Estimated by a model fitted to DFT

cubic CdS(100)/rock-salt LiH(100) junction by ML-r²SCAN+rVV10 → work of separation 0.5 J/m²
P-62m Pd2Ge(11-21) on P63/mmc Cd(0001) by ML-r²SCAN+rVV10 → work of separation 1.8 J/m²
P6/mmm TiB2(10-12) on I4/mmm Pt2Si(101) by ML-r²SCAN+rVV10 → work of separation 3.5 J/m²
Pnma NiSi(111) on I-42d AgInTe2(110) by ML-r²SCAN+rVV10 (remark: this method failed a lab check: work of separation) → work of separation 1.5 J/m²